tetragonal NbHf₆CaO₁₂ [I4₁/acd, #142]; ML-r²SCAN+U shifted to the HSE06 gap; refractive index at 589 nm: 2.6
cubic RuFeF₆ [Fm-3m, #225]; ML-r²SCAN shifted to the HSE06 gap; refractive index at 589 nm: 1.7
cubic RuYFrH₆ [F-43m, #216]; ML-r²SCAN shifted to the HSE06 gap; refractive index at 589 nm: 2.2
PrPS4 [I41/acd]; ML-r²SCAN+rVV10 shifted to the HSE06 gap; refractive index at 589 nm: 2.4
orthorhombic Al₂Rb₂P₂O₉ [Pmn2₁, #31]; ML-r²SCAN+rVV10 shifted to the HSE06 gap; refractive index at 589 nm: 1.5
rhombohedral TiMg₂PbO₆ [R3, #146]; ML-r²SCAN+U shifted to the HSE06 gap; refractive index at 589 nm: 2.2
BaMnO2Br [Cmcm]; ML-r²SCAN shifted to the HSE06 gap; refractive index at 589 nm: 1.9
trigonal FeAcTeO₆ [P-31c, #163]; ML-r²SCAN+U shifted to the HSE06 gap; refractive index at 589 nm: 1.9
monoclinic Hg₂Rb₄Ge₃Te₁₀As₂Se₂ [Cc, #9]; ML-r²SCAN+rVV10 shifted to the HSE06 gap; refractive index at 589 nm: 3.9
orthorhombic C₁₀H₁₀AgF₆O₄PS [P2₁2₁2, #18]; ML-r²SCAN+rVV10 shifted to the HSE06 gap; refractive index at 589 nm: 1.6
Cs2YCl3F2 [P212121]; ML-r²SCAN shifted to the HSE06 gap; refractive index at 589 nm: 1.6
orthorhombic TcMnBr₆ [Pbcn, #60]; ML-r²SCAN+U+rVV10 shifted to the HSE06 gap; refractive index at 589 nm: 2.6